Estimates for ideal, clean interfaces

P63/mmc Os(0001) on P6/mmm AlB2(0001); ML-r²SCAN+rVV10; interfacial work of separation 4.5 J/m^2
HoMg(100)/CuGaO₂(011̄2) interface; ML-r²SCAN+rVV10 (remark: this method failed a lab check: work of separation); interfacial work of separation 2.7 J/m^2